Estimates from a network trained on simulations for possibly hypothetical materials (not simulated directly)

HgS [P3_221], La_{Hg} center, in the growth that favours it most; ML-r²SCAN+rVV10 with HSE06 band edges (remark: further charges may be stable); formation energy with Fermi level in mid gap 1.06 eV
MnFe4Si3 [Cmmm], (010) surface; ML-r2SCAN meta-GGA; work function 4.67 eV
Hf2SnGeN4 [I-4]; ML-r²SCANh; electronic permittivity 8.6
Sr23InPaW7O48 [P1]; ML-r²SCANh; energy of formation -2.99 eV per atom
PdGe2Se3 [P4/mmm]; ML-r²SCAN+rVV10; energy of formation -0.16 eV per atom
AgGaP2Se6 [P-31c], S on Se's site, in the growth that favours it most; ML-r²SCAN+rVV10 with HSE06 band edges (remark: further charges may be stable); formation energy with Fermi level in mid gap 0.03 eV
Hf2NbMn3 [P2_1/m]; ML-r2SCAN meta-GGA; plasma frequency 2.11 eV
La2FePdN [P4/mcc], (110) surface; ML-DFT (PBEsol); work function 2.61 eV
CsScAg2OI4 [Pmma]; ML-DFT (PBEsol); estimated band gap 1.69 eV
amorphous C48H21Si31 at 1.772 g/cm³; ML-r2SCAN meta-GGA (remark: a learned potential made the glass); static dielectric constant 6.99
LuY8Mn7O24 [P-1]; ML-r²SCAN+U; electronic permittivity 5.68
Y2Li5Si2 [P4/mmm]; ML-r2SCAN meta-GGA; estimated band gap 0.00 eV
CaYRu4 [F-43m]; ML-r2SCAN meta-GGA; plasma frequency 4.49 eV
Ta9VO25 [I-4]; ML-r2SCAN meta-GGA (remark: without LO-TO splitting); top optical phonon 1023 cm⁻¹
a-In0.8Ga0.11Zn0.09O1.45; ML-r²SCAN+rVV10 (remark: a learned potential made the glass); formation energy -1.78 eV/atom
Li4VFe4Br16 [P-1]; ML-r²SCAN+U+rVV10; mean electron mass 16.8 electron masses